Estimates for ideal, clean interfaces

| formula | functional | remark | interfacial work of separation [J m-2] |
|---|---|---|---|
| InTe(100) [Fm-3m]/TiH2(101) [I4/mmm] | surrogate r2SCAN+rVV10 | - | 0.92 |
| CoPt(101) [P4/mmm]/TiN(100) [Fm-3m] | surrogate r2SCAN+rVV10 | - | 2.28 |
| Fm-3m PaN(111) on Fm-3m K2SiF6(111) | surrogate r2SCAN+rVV10 | this method failed a lab check: work of separation | 0.28 |
| GeSb2Te4(0001) [R-3m]/CaZnF4(112) [I4_1/a] | surrogate r2SCAN+rVV10 | - | 0.27 |
| TiAl(101) [P4/mmm]/ThNiSn(110) [F-43m] | surrogate r2SCAN+rVV10 | this method failed a lab check: work of separation | 2.39 |
| SrHfO3(101) [Pnma]/BeTe(100) [F-43m] | surrogate r2SCAN+rVV10 | - | 1.91 |
| LaH2(110) [Fm-3m]/BiFeO3(11-20) [R3c] | surrogate r2SCAN+rVV10 | this method failed a lab check: work of separation | 3.13 |
| CuAu(101) on RuO2(100) (rutile structure) | surrogate r2SCAN+rVV10 | this method has passed no lab check, and failed one on pairs that react | 1.44 |
| RuAl(110) [Pm-3m]/Sr3Sn2O7(100) [Cmcm] | surrogate r2SCAN+rVV10 | this method failed a lab check: work of separation | 0.89 |
| Sr(0001) [P6_3/mmc]/CuI(0001)B [P6_3mc] | surrogate r2SCAN+rVV10 | this method failed a lab check: work of separation | 1.13 |
| Fm-3m Cu(100) on R-3m RbLaSe2(0001) | surrogate r2SCAN+rVV10 | this method failed a lab check: work of separation | 0.35 |
| Ta5B6(111) [Cmmm]/ScB2(10-11) [P6/mmm] | surrogate r2SCAN+rVV10 | - | 3.94 |
| RuO2(110) [P4_2/mnm]/Ta2GaC(0001) [P6_3/mmc] | surrogate r2SCAN+rVV10 | - | 4.89 |
| Ta2Si(101) [I4/mcm]/ZrTe(10-10) [P-6m2] | surrogate r2SCAN+rVV10 | - | 1.51 |
| Cr2AlC(0001) [P6_3/mmc]/Ti2N(111) [P4_2/mnm] | surrogate r2SCAN+rVV10 | - | 4.65 |
| CoGa(110) [Pm-3m]/ZnWO4(010) [P2/c] | surrogate r2SCAN+rVV10 | this method failed a lab check: work of separation | 0.79 |